Machine-learning estimates, not calculations

formula; symmetry; system; theory; remark; result
monoclinic hafnium oxide; P2₁/c, #14; nitrogen–potassium complex (N_O–K_Hf); estimated hybrid DFT (HSE06); shallow levels aren't counted; (+/2+) CTL below the CBM 4.17 eV
4H-silicon carbide; P6₃mc, #186; nickel–fluorine complex (Niᵢ–F_C); surrogate hybrid DFT (HSE06); shallow levels aren't counted; (+/2+) CTL above the VBM 1.05 eV